Machine-learning estimates, not calculations

Compound  Symmetry  Case  Theory  Remark  Result
alpha-Al2O3  R-3c  Li on Al's site next to P on O's site  surrogate HSE06 hybrid DFT  shallow levels aren't counted  transition level below conduction band (+1/0) 5.1 eV
GaN  -  V_Ga-O_i  ML-estimated HSE06 hybrid DFT  -  binding energy (positive if they attract) (v_Ga(+1) + O_i(+1) → v_Ga–O_i(+2)) 2.55 eV
GaAs  -  C_Ga-Y_Ga  ML-estimated HSE06 hybrid DFT  -  binding energy (positive if they attract) (C_Ga(-1) + Y_Ga(0) → C_Ga–Y_Ga(-1)) 0.5 eV
monoclinic ZrO2  -  Be_Zr-Cr_i  ML-predicted HSE06 hybrid DFT  -  binding energy (positive if they attract) (between neutral defects) 6.22 eV
m-HfO2  -  Ag_Hf-Lu_Hf  surrogate HSE06 hybrid DFT  -  binding energy (positive if they attract) (Ag_Hf(0) + Lu_Hf(-1) → Ag_Hf–Lu_Hf(-1)) 0.49 eV
Si  -  Fe_i-Fe_i  ML-estimated HSE06 hybrid DFT  -  binding energy (positive if they attract) (Fe_i(+1) + Fe_i(+1) → Fe_i–Fe_i(+2)) 0 eV
zinc blende BAs  -  P_As-V_B  ML-estimated HSE06 hybrid DFT  -  binding energy (positive if they attract) (Fermi level at the conduction band's bottom) 0.45 eV
AlN  -  Ta_Al-Ti_Al  estimated HSE06 hybrid DFT  -  binding energy (positive if they attract) (Ta_Al(0) + Ti_Al(-1) → Ta_Al–Ti_Al(-1)) 0.94 eV